Ca<sub>2</sub>Lu<sub>7</sub>InSbN<sub>11</sub> (C2/m, No. 12) | ML-r²SCAN | mean linear CTE at 300 K 9 ppm/°C
MoOBr<sub>4</sub> (R3m, No. 160), (20-25) slab | ML-r²SCAN | surface energy 0.0 J/m²
AlP(001) contacted by Cr<sub>3</sub>Ge | ML-r2SCAN with HSE06 band edges (remark: this method failed a lab check) | n-type SBH 0.7 eV
AlNi<sub>5</sub>Pt<sub>5</sub>Rh (P312, No. 149) | ML-GGA-PBEsol | electron-phonon resistivity at 300 K 13 μΩ-cm
cubic Pd(111) covered by orthorhombic AlGaN<sub>2</sub>(100) [wurtzite (11-20)] | ML-r2SCAN+rVV10 (remark: this method failed a lab check) | work of separation 2.8 J/m²
LuMn<sub>2</sub>Al<sub>4</sub> (I4/mmm, No. 139), (211) slab | ML-r²SCAN | work function φ 4.0 eV
cubic C(110) covered by tetragonal TaP(001), lattice match 2 | ML-r2SCAN+rVV10 (remark: this method failed a lab check) | work of separation 5.4 J/m²
rubidium tetracyanoplatinate(II) (Rb<sub>2</sub>Pt(CN)<sub>4</sub>) (Imma, No. 74), oxygen incorporated on the nitrogen sublattice (O<sub>N</sub>) | ML-r2SCAN with HSE06 band edges (remark: further charges may be stable) | (+1/0) donor level above the valence band 2.5 eV
Rb<sub>4</sub>Cd<sub>3</sub>Ni<sub>4</sub>HgSe<sub>8</sub> (P-1, No. 2) | ML-r2SCAN+rVV10 | m<sub>h</sub>* 5 m₀
Fe<sub>2</sub>ZnO<sub>4</sub> (R-3, No. 148), 300 K | ML-r2SCAN+U | monoisotopic lattice thermal conductivity 8 W/mK
orthorhombic Cu<sub>2</sub>SnTe<sub>3</sub>(010)/orthorhombic LaLuO<sub>3</sub>(111) Schottky contact | ML-r2SCAN+rVV10 with HSE06 band edges (remark: this method failed a lab check) | n-type SBH 4.0 eV
KTlRhF<sub>6</sub> (P312, No. 149), (11-22) slab, from the bulk band edges | ML-r²SCAN | VBM depth below vacuum 6.1 eV